Estimated by a model fitted to DFT

surrogate r2SCAN+rVV10 gives a film of cubic VN(100) on orthorhombic LaOS(201) (remark: this method failed a lab check: work of separation) a work of separation of 1.05 J/m².
surrogate r2SCAN+rVV10 gives a film of tetragonal CuInS2(110) on tetragonal Ga2Te5(101) a work of separation of 0.88 J/m².
surrogate r2SCAN+rVV10 gives a film of wurtz-stannite AgCd2GaS4(100) on cubic PbSe(100) a work of separation of 0.46 J/m².
surrogate r2SCAN+rVV10 gives P3m1 CuScS2(11-20) on P63/mmc Al5C3N(0001) a work of separation of 0.96 J/m².
surrogate r2SCAN+rVV10 predicts that a film of orthorhombic ScGe(010) on cubic RbBr(100) (remark: this method failed a lab check: work of separation) has a work of separation of 0.29 J/m².
surrogate r2SCAN+rVV10 predicts that BN(0001) (layered boron nitride structure) covered by Ce(001) (remark: this method failed its lab check) has a work of separation of 0.29 J/m².
surrogate r2SCAN+rVV10 predicts that a film of orthorhombic IrSi(101) on tetragonal NbP(001) has a work of separation of 4.23 J/m².
surrogate r2SCAN+rVV10 gives a film of cubic Laves phase NdPt2(111) on cubic YH2(111) a work of separation of 2.03 J/m².
surrogate r2SCAN+rVV10 predicts that a film of rhombohedral RbDyO2(10-14) on tetragonal Pb2ZrTiO6(110) [perovskite (100)] has a work of separation of 1.45 J/m².
surrogate r2SCAN+rVV10 predicts that a film of rhombohedral PdCoO2(01-12) on cubic LaZn(100) has a work of separation of 3.28 J/m².
surrogate r2SCAN+rVV10 predicts that a film of cubic Pd3Sn(100) on trigonal CaZn2As2(10-11) (remark: this method failed a lab check: work of separation) has a work of separation of 1.93 J/m².
surrogate r2SCAN+rVV10 predicts that a film of orthorhombic FeP2(101) on orthorhombic SrZrO3(010) has a work of separation of 1.79 J/m².